## BaPt4Hg (space group Cmmm)
ML-r2SCAN results
predicted band gap: 0.00 eV

## hexagonal BeO(10-10) deposited on TiO2(100) (P4_2/mnm)
ML-r²SCAN+rVV10 with HSE06 band edges results
valence offset (film less substrate): -0.04 eV

## amorphous B50W50
ML-r2SCAN results
remark: a learned potential made the glass; the modulus is about 15% above a fully relaxed glass's
Young's modulus: 291 GPa

## AlBa2F11Mn2 (space group P3_2)
ML-r²SCAN+U results
predicted band gap: 4.33 eV